# A fitted model's guesses

Calculations on NbV2MoTe8 (Cmme) with ML-DFT (r2SCAN) yield a mean linear CTE at 300 K of 13 ×10⁻⁶ K⁻¹.

With ML-r2SCAN+rVV10, quasi-harmonic to first order, we obtain for CsSi4 (Immm, No. 71) an average linear CTE at 300 K (r2SCAN) of 17 ×10⁻⁶ K⁻¹.

With ML-r2SCAN, quasi-harmonic to first order, we obtain for VPtAl (F-43m) an average linear CTE at 300 K (r2SCAN) of 7 ×10⁻⁶ K⁻¹.

Calculations on As4O6 (Cmcm, No. 63) with ML-DFT (r2SCAN) yield a mean linear CTE at 300 K of 22 ×10⁻⁶ K⁻¹.

Calculations on Sc3Ag2Zn3 (P-62m) with ML-r2SCAN, quasi-harmonic to first order yield an average linear CTE at 300 K (r2SCAN) of 15 ×10⁻⁶ K⁻¹.

Calculations on Ge6Ni7Sc4 (Im-3m, No. 229) with ML-r2SCAN, quasi-harmonic to first order yield an average linear CTE at 300 K (r2SCAN) of 12 ×10⁻⁶ K⁻¹.

With ML-r2SCAN, quasi-harmonic to first order, we obtain for Au6MnPd8Pm2Zn3 (Cmme, No. 67) an average linear CTE at 300 K (r2SCAN) of 14 ×10⁻⁶ K⁻¹.

With ML-DFT (r2SCAN), we obtain for Al2MgN2 (P63/mmc, No. 194) a mean linear CTE at 300 K of 8 ×10⁻⁶ K⁻¹.

Calculations on Ca3Co8Pd2Zn4 (I222, No. 23) with ML-r2SCAN, quasi-harmonic to first order yield an average linear CTE at 300 K (r2SCAN) of 14 ×10⁻⁶ K⁻¹.

Calculations on CLa3 (P42/n, No. 86) with ML-r2SCAN, quasi-harmonic to first order yield an average linear CTE at 300 K (r2SCAN) of 9 ×10⁻⁶ K⁻¹.

Calculations on CrW7 (Im-3m, No. 229) with ML-DFT (r2SCAN) yield a mean linear CTE at 300 K of 5 ×10⁻⁶ K⁻¹.

Calculations on K3NbO12RbTa3 (R-3, No. 148) with ML-DFT (r2SCAN) yield a mean linear CTE at 300 K of 11 ×10⁻⁶ K⁻¹.